Surrogate-model predictions for materials that may not exist:

At the ML-r²SCAN with hybrid band edges level, amorphous Be0.9Ti0.1O1.1 on GaN (remark: a learned potential made the glass; this method failed a lab check) shows a conduction band offset (CBO, the insulator relative to the semiconductor) of 2.03 eV.
According to ML-r2SCAN, La2Hf2O7 (Fd-3m) has an ε_elec from r2SCAN of 4.32.
According to ML-r2SCAN, Zr2In4Cu9Pd9 (R-3m) has a formation energy per atom of -0.36 eV/atom.
According to ML-r2SCAN, Al3Ni (P42/mnm) has a B0 of 115 GPa.
At the ML-r2SCAN level, BaRhAs2O8 (P-3) shows an effective mass (holes) of 6.3 m_0.
According to ML-r2SCAN, V2Te3 (P-1) has a B0 of 46.9 GPa.
At the ML-HSE06 level, F vacancy in Cs3ZnF5 (I4/mcm) (remark: further charges may be stable) shows an ε(0/+) − Ev of 5.06 eV.
At the ML-r²SCAN with HSE06 band edges level, Au incorporated on the Se sublattice in Ag2PSe3 (P212121) (at the allowed chemical potentials that minimize its formation energy) (remark: further charges may be stable) shows an E_form (EF at midgap) of 1.24 eV.
According to ML-r²SCAN+rVV10 with HSE06 band edges, a film of SnO (001) on CaTiO3 (001) has a barrier height for holes going from the film to the substrate of 2.95 eV.
At the ML-r²SCAN+rVV10 level, Al2Ge2S7 (Imm2) shows an estimated band gap of 1.73 eV.
At the ML-r2SCAN level, LaIrZnSi (F-43m) shows a B0 of 110 GPa.
At the ML-r²SCAN+rVV10 level, Li6Mo2Y3Se4 (P312) shows an estimated band gap of 0.00 eV.
According to ML-r²SCAN+rVV10 with HSE06 band edges, PbS (100) covered by NbIr (101) (remark: this method failed a lab check) has an n-type barrier height of -0.09 eV.
According to ML-r²SCAN+rVV10, an In (101) coating on GeO2 (101) (rutile structure) (remark: this method failed a lab check) has a separation work of 1.05 J/m^2.
At the ML-RPBE level, the Al3W4(110) surface (I4/mmm) shows an Ead of O using RPBE of -1.39 eV.
According to ML-r2SCAN, Mg3Ta on top of SiO2 (remark: a learned potential made the glass) has an unrelaxed work of separation of 1.18 J/m^2.